A fitted model's guesses for real and hypothetical materials (not simulated directly):

| crystal | symmetry | functional | predicted energy gap [eV] |
|---|---|---|---|
| RbC3ON3 | No. 14 | ML-DFT-HSE06 | 3.37 |